ML estimates (not first-principles results).

## magnesium orthogermanate (#164), antisite Ge on the Mg sublattice (GeMg), in the growth environment that most promotes this defect
ML-r²SCAN with HSE06 band edges results
remark: further charges may be stable
formation energy with Fermi level at valence band top (charge +2): -4.4 eV

## Al0.1875Ga0.8125As0.3125Sb0.6875/In0.6875Al0.1875Ga0.125As heterojunction on a (001) InP substrate
ML-HSE06 + spin-orbit coupling results
estimated second layer's gap: 0.8 eV